Values estimated by a neural network for materials that may not exist

Within ML-r²SCAN, BaMn2V4Si2S14 (Pc, No. 7) is found to have a mean κ_lat at 300 K with no phonon–isotope scattering (r2SCAN phonon BTE) of 1.17 W/mK. LaPd2Ga (Imma, No. 74) was studied in ML-r2SCAN, from the Fermi surface, where its mean free-carrier plasma frequency ωpl equals 3.82 eV. Within ML-HSE06, the lanthanum self-interstitial (La_i) in Sr2La2O5 (C2/c, No. 15) (remark: further charges may be stable) is found to have a (+/0) defect level above the top of the valence band of 4.55 eV. Within ML-r2SCAN+rVV10 with HSE06 band edges, a hexagonal YCuO2(11-22)/tetragonal AlGaAs2(100) [zincblende (110)] heterostructure is found to have a valence band offset Ev(YCuO2) − Ev(AlGaAs2) of -1.19 eV. Within ML-HSE06, the Co4Nb2O9 (0001) surface (P-3c1, No. 165) (from the bulk band edges) is found to have an ionization potential (IP) of 5.68 eV. Within ML-r2SCAN with HSE06 band edges, a Ru2P contact on GaN(000-1) (remark: this method failed a lab check) is found to have an n-type Schottky barrier of 1.10 eV. Within ML-r²SCAN, an amorphous SiO2/HfO2 stack with an oxide layer whose cations are 75% barium and 25% uranium (remark: a learned potential made the glass; this method failed a lab check; the HfO2 is largely crystalline) is found to have a Vth shift of -0.906 V. Within ML-r²SCAN, W0.53Ca0.24Co0.15Ba0.08 metallic glass (remark: a learned potential made the glass) is found to have a mass density (ρ) of 9.06 g cm⁻³. Within ML-r²SCAN, TaMo10 (C2/m) is found to have a plasma energy of 7.27 eV. amorphous germanium-antimony-sulfur (20 at.% Ge, 20 at.% Sb and 60 at.% S) was studied in ML-r²SCAN (remark: a learned potential made the glass), where its DC dielectric constant equals 12.2. a-S0.54Se0.27Ge0.19 was studied in ML-r2SCAN+D3 (remark: a learned potential made the glass), where its energy of formation equals -0.10 eV per atom. Within ML-r²SCAN, Sr2Zn5FePO12 (C2, No. 5) is found to have an incompressibility of 103 GPa.